Machine-learning estimates, not calculations

| Crystal | Symmetry | Case | Method | Result |
|---|---|---|---|---|
| anatase TiO2 | I41/amd | Re on the Ti sublattice in the first coordination shell of the Cl interstitial | estimated HSE06 | fixed-charge binding energy for Re_Ti(0) + Cl_i(-1) → Re_Ti–Cl_i(-1) 0.22 eV |
| wurtzite ZnO | P63mc | complex of Cu on the Zn sublattice and I substituting for O at nearest-neighbour separation | ML-predicted HSE06 | complex binding energy, Cu_Zn(0) + I_O(+1) + e⁻ → Cu_Zn–I_O(0) 0.96 eV |